Surrogate-model predictions

* film of copper(100) [Fm-3m] on molybdenum diphosphide (010) [Cmc2_1]: ML-estimated r2SCAN+rVV10 interfacial work of separation 2.27 J/m2
* film of Pd20Te7(11-20) [R-3] on SrSn(010) [Cmcm]: ML-estimated r2SCAN+rVV10 interfacial work of separation 1.5 J/m2
* film of iron(100) [Im-3m] on VRh3(110) [Pm-3m]: ML-estimated r2SCAN+rVV10 interfacial work of separation 4.45 J/m2
* film of Pt2B(0001) [P6_3/mmc] on lead(100) [Fm-3m]: ML-estimated r2SCAN+rVV10 interfacial work of separation 2.46 J/m2
* Pna21 LiB3O5(100) on I41/a BaWO4(101): ML-estimated r2SCAN+rVV10 interfacial work of separation 0.88 J/m2
* P63/mmc Ti(0001) on R-3m HgIn(01-12): ML-estimated r2SCAN+rVV10 interfacial work of separation 2.85 J/m2
* film of tantalum trisulfide (10-1) [P2_1/m] on titanium monosilicide (001) [Pnma]: ML-estimated r2SCAN+rVV10 interfacial work of separation 0.88 J/m2
* film of diyttrium carbide (0001) [R-3m] on cobalt distannide (100) [I4/mcm]: ML-estimated r2SCAN+rVV10 interfacial work of separation 2.35 J/m2
* I4/mmm TaNi2(110) on Pm-3m TiIr3(100): ML-estimated r2SCAN+rVV10 interfacial work of separation 5.59 J/m2
* film of rubidium chloride (110) [Fm-3m] on GeAsSe(001) [Pnna]: ML-estimated r2SCAN+rVV10 interfacial work of separation 0.21 J/m2
* film of platinum(100) [Fm-3m] on IrGe4(10-11) [P3_121]: ML-estimated r2SCAN+rVV10 interfacial work of separation 3.95 J/m2
* Pm-3m YPt3(110) on I4/mmm Cs2HgO2(110): ML-estimated r2SCAN+rVV10 (remark: this method failed a lab check: work of separation) interfacial work of separation 1.41 J/m2